# A fitted model's guesses for known or invented materials (not first-principles results)

With ML-DFT-r2SCAN, we obtain for Ga/Zr site exchange in langasite-type La3Ga5ZrO14 (charge: 0) an antisite pair formation energy (nearby sites) of 0.87 eV. Calculations on Ir/Pt site exchange in Ir3PtSi4 in P21/m (charge: 0) with ML-DFT-r2SCAN yield an antisite pair formation energy (nearby sites) of 0.04 eV. With ML-DFT-r2SCAN, we obtain for Ag and In on each other's sites in Al2In4Ag9 in P-3m1 (charge: 0) an antisite pair formation energy (nearby sites) of 0.01 eV. Calculations on Sb and Te on each other's sites in Cr2Sb2Te3Se3 in C2/m (charge: 0) with ML-r2SCAN+rVV10 yield an antisite pair formation energy (nearby sites) of 0.79 eV. Calculations on P/Pd site exchange in RaPd3P2 in C2/m (charge: 0) with ML-DFT-r2SCAN yield an antisite pair formation energy (nearby sites) of 1.74 eV. Calculations on Ba/Ge site exchange in ordered BaAl2Ge1.5Si0.5 in P-4m2 (charge: 0) with ML-DFT-r2SCAN yield an antisite pair formation energy (nearby sites) of 3.78 eV. With ML-DFT-r2SCAN, we obtain for Al/V site exchange in full-Heusler Fe2VAl (charge: 0) an antisite pair formation energy (nearby sites) of 1.36 eV. Calculations on Mg/Ga site exchange in MgTi4GaC2 in P-6m2 (charge: 0) with ML-DFT-r2SCAN yield an antisite pair formation energy (nearby sites) of 0.67 eV. Calculations on Ta/Ti site exchange in Ti3TaRu2 in P4/mmm (charge: 0) with ML-DFT-r2SCAN yield an antisite pair formation energy (nearby sites) of 0.02 eV. With ML-DFT-r2SCAN, we obtain for Cu and Sb on each other's sites in HfCu4Sb in F-43m (charge: 0) an antisite pair formation energy (nearby sites) of 0.68 eV. With ML-DFT-r2SCAN, we obtain for Ga/Si site exchange in Fe3Ga2Si4 in Cmcm (charge: 0) an antisite pair formation energy (nearby sites) of 0.12 eV. With ML-r2SCAN+U, we obtain for Ir and Mn on each other's sites in BaMnIrO6 in P312 (charge: 0) an antisite pair formation energy (nearby sites) of 0.33 eV. Calculations on Ba/Au site exchange in BaCaAgAu in Amm2 (charge: 0) with ML-DFT-r2SCAN yield an antisite pair formation energy (nearby sites) of 2.54 eV. Calculations on Rh/Sb site exchange in rhodium diantimonide (RhSb2) in P-1 (charge: 0) with ML-DFT-r2SCAN yield an antisite pair formation energy (nearby sites) of 3.92 eV. With ML-DFT-r2SCAN, we obtain for Ga/Tb site exchange in Tb5Ga19P12 in P-62m (charge: 0) an antisite pair formation energy (nearby sites) of 1.80 eV. With ML-DFT-r2SCAN, we obtain for C and Ga on each other's sites in CGa5 in I4/mcm (charge: 0) an antisite pair formation energy (nearby sites) of 3.39 eV.